Learned estimates of DFT results (not simulated directly):

## Sc6Ga2CuSiNi2 in P-6m2, no. 187
ML-r2SCAN results
optical reflectivity R at 650 nm: 51 %

## MgHfPt in Pnma, no. 62
ML-r2SCAN results
optical reflectivity R at 650 nm: 53 %

## MgAg12Cu3 in P-6m2
ML-r2SCAN results
optical reflectivity R at 650 nm: 93 %

## YMg3In2 in Immm
ML-r2SCAN results
optical reflectivity R at 650 nm: 64 %

## In5Zr2 in Ibam, no. 72
ML-r2SCAN results
optical reflectivity R at 650 nm: 58 %

## Sr2InS in Cmcm, no. 63
ML-r2SCAN+rVV10 results
optical reflectivity R at 650 nm: 44 %

## Sr6SbS8 in Fm-3m, no. 225
ML-r2SCAN results
optical reflectivity R at 650 nm: 16 %

## LaMgSSi2 in I-4m2, no. 119
ML-r2SCAN results
optical reflectivity R at 650 nm: 44 %

## Ca3Pd4Mg4 in I-43m, no. 217
ML-r2SCAN results
optical reflectivity R at 650 nm: 74 %

## Ca3MgZn3 in C2/m, no. 12
ML-r2SCAN results
optical reflectivity R at 650 nm: 76 %

## NbMo6S8 in P1, no. 1
ML-r2SCAN results
optical reflectivity R at 650 nm: 44 %

## Y3Pt4Al7 in C2/m
ML-r2SCAN results
optical reflectivity R at 650 nm: 62 %